Estimates, from a fitted model

For each compound: ML-estimated Debye temperature [K]; ML-estimated average atomic volume [Å³/atom]; ML-estimated shear modulus [GPa]; ML-estimated thermal conductivity [W/(m K)]; ML-estimated highest phonon frequency [cm^-1]
CaTi2B2O8 = 592 10.7 60 3.2 1246
CeSn12Ru4 = 254 22 47.8 2.1 238
Lu2Pt2O7 = 375 11.5 89 6.1 693
Hf3P = 246 19.1 71 3.2 371
Tb4IrBi (F-43m, No. 216) = 180 27 29.5 1.1 170
Au2V3 = 289 15.0 61 18 303
Sr2CuTe0.82W0.18O6 = 395 12.5 55 2.5 779
CMoBi (P-62m, No. 189) = 267 16.8 57 15 785